Estimates for ideal, clean interfaces

Fd-3m ScNi2(110) on R-3m TlErS2(0001); ML-estimated r2SCAN+rVV10 (remark: this method failed a lab check: work of separation); work of separation: 1.38 J/m²
Ca-ended CaTiO<sub>3</sub>(010) with an Y(0001) overlayer; ML-estimated r2SCAN+rVV10 (remark: this method failed a lab check: a work of adhesion's change between two substrates); work of separation: 1.46 J/m²